Approximate values from a learned model.

Within ML-PBEsol+U, BaNiO2 (space group Cmcm) is found to have a static relative permittivity of 19.5.
glassy Si0.83Al0.17O1.417N0.332 was studied in an ML model of a learned potential, where its mass per unit volume equals 2.47 g/cc.
a ZrGe (001)/AgIn5Se8 (001) Schottky contact was studied in ML-r²SCAN+rVV10 with HSE06 band edges (remark: this method failed a lab check), where its Schottky barrier height for electrons equals 0.18 eV.
Li2Ti4O9 (space group Ia-3) was studied in ML-DFT-r2SCAN (remark: without LO-TO splitting), where its highest-frequency Γ mode without LO–TO splitting equals 840 cm-1.
ZrI4 (space group P2/c) (temperature: 300 K) was studied in ML-r²SCAN+rVV10, where its lattice thermal conductivity without isotope scattering equals 0.48 W m-1 K-1.
SrP2S6 (space group R3) was studied in ML-DFT-r2SCAN, where its high-frequency dielectric constant ε_∞ (r2SCAN) equals 4.60.
glassy Ir59B29P12 was studied in ML-DFT-r2SCAN (remark: a learned potential made the glass), where its density (d) equals 14.52 g/cc.
Within ML-DFT-r2SCAN, Au6Mg3Sr4Ba2 (space group C2/m) is found to have a shear modulus of elasticity of 13.6 GPa.